Machine-learning estimates, not calculations

| formula | functional | remark | work of separation [J/m2] |
|---|---|---|---|
| film of LiZn(110) (Fd-3m) on B6As(01-12) (R-3m) | ML-r²SCAN+rVV10 | this method failed a lab check: work of separation | 2.31 |
| film of Sn(110) (I41/amd) on BaNiF6(11-20) (R-3m) | ML-r²SCAN+rVV10 | this method failed a lab check: work of separation | 1.57 |
| film of RhTe(10-10) (P63/mmc) on Li3TaO4(001) (C2/c) | ML-r²SCAN+rVV10 | this method failed a lab check: work of separation | 0.33 |
| Cmcm LaRh(010) on I41/amd Mo2N(100) | ML-r²SCAN+rVV10 | - | 2.5 |
| Pnma TiB(101) on Fd-3m Bi2Ru2O7(111) | ML-r²SCAN+rVV10 | - | 5.3 |
| film of Sr2PdO3(001) (Immm) on TiO2(110) (P42/mnm) | ML-r²SCAN+rVV10 | - | 0.72 |
| film of TiSi(110) (Pnma) on PdCu3(110) (Pm-3m) | ML-r²SCAN+rVV10 | - | 3.68 |
| F-43m BeS(110) on F-43m CdSe(110) | ML-r²SCAN+rVV10 | - | 0.28 |